# Estimates from a network trained on simulations

ML-r2SCAN gives Si4NiAuIn2 [P-6m2] a density of states at the Fermi energy including spin-orbit interaction of 0.245 per eV per atom.